Q: What does ML-r²SCAN with HSE06 band edges give for interstitial Ge in GeBPO5 (space group Pna21) (in the growth that favours it most) (remark: further charges may be stable)?
A: The formation energy (EF = Eg/2) is 3.23 eV.

Q: What does ML-PBEsol give for BaSr7Mg8Ge8 (space group P-1, triclinic)?
A: The electron-phonon resistivity at 300 K is 128 μΩ cm.